A fitted model's guesses for real and hypothetical materials.

* melt-quenched amorphous Se66Hf21Te13: ML-r2SCAN+rVV10 (remark: a learned potential made the glass) material density 6.31 g/cm³
* Br6Ge2HRb (R3, #146): ML-r2SCAN+rVV10 estimated E_g 2.76 eV
* melt-quenched amorphous ZrO2-SiO2-Al2O3 (22.6 mol% SiO2 and 2.6 mol% Al2O3, balance ZrO2): ML-r2SCAN+rVV10 (remark: a learned potential made the glass) energy of formation ΔE_f -3.47 eV per atom
* Ge4Nb3Pd4 (Immm, #71): ML-r2SCAN estimated E_g 0.00 eV
* largely disordered LaNb on amorphous ZrO2: ML-r2SCAN (remark: a learned potential made the glass) unrelaxed work of separation 4.09 J m-2
* N3RuTa4 (P-6m2, #187): ML-r2SCAN, quasi-harmonic to first order α_V/3 at 300 K (r2SCAN) 5.5 ppm/K
* GaIn2Se6Tl3 (C2, #5): ML-r2SCAN estimated E_g 1.48 eV
* BiBr6CsRb2 (P2_1/m, #11): ML-r2SCAN+rVV10 hole effective mass m_h* 3.9 m_e
* Ru (0001)/CuAl2-structured W2B (101): ML-r2SCAN+rVV10 (remark: this method failed a lab check) W_sep 5.51 J m-2
* AgCaF7K2 (P-1, #2): ML-r2SCAN average electron effective mass 9.6 m_e
* YRh2–ZnO (10-10) interface: ML-r2SCAN interfacial energy -1.49 J m-2
* Ba0.5Pb0.5TiO3/K0.5Ag0.5Ta0.5Nb0.5O3 heterojunction, (001) orientation, at the in-plane lattice constant of Ba0.5Pb0.5TiO3: an ML model of a dielectric-dependent hybrid with spin–orbit coupling (remark: this method failed a lab check) barrier height for electrons going from the first layer to the second layer -0.10 eV